Machine-learning estimates, not calculations

compound, symmetry, system, method, result
disilicon dinitride oxide (Si₂N₂O), Cmc2₁, C_{Si}-Ga_{N} pair, ML-estimated HSE06, E_bind for neutral defects (positive = bound) 2.02 eV
silicon-I, -, Cuᵢ-Mnᵢ pair, estimated HSE06, E_bind for EF at the CBM (positive = bound) 0.87 eV
sapphire (aluminum oxide), -, P_{O}-Y_{Al} pair, ML-predicted HSE06, E_bind for (P_{O}-Y_{Al}) (q = +2) from P_{O} (q = +2) + Y_{Al} (q = 0) (positive = bound) 0.77 eV
wurtzite ZnO, P63mc, C on Zn's site next to Mg on Zn's site, estimated HSE06, E_bind for (C_{Zn}-Mg_{Zn}) (q = 0) from C_{Zn} (q = 0) + Mg_{Zn} (q = 0) (positive = bound) 0.24 eV
α-quartz silica, P3₂21, Ge_{Si}-Feᵢ pair, ML-HSE06, E_bind for EF at the VBM (positive = bound) 0.11 eV
4H-silicon carbide, -, S_{Si}-Ti_{Si} pair, surrogate HSE06, E_bind for (S_{Si}-Ti_{Si}) (q = +2) from S_{Si} (q = +2) + Ti_{Si} (q = 0) (positive = bound) 0.17 eV
2H-aluminum nitride, -, Se_{N}-Feᵢ pair, ML-estimated HSE06, E_bind for EF at the VBM (positive = bound) -1.4 eV
zircon-type hafnium silicate, -, Re_{Hf}-Zr_{Hf} pair, ML-predicted HSE06, E_bind for (Re_{Hf}-Zr_{Hf}) (q = +3) from Re_{Hf} (q = +3) + Zr_{Hf} (q = 0) (positive = bound) -0.18 eV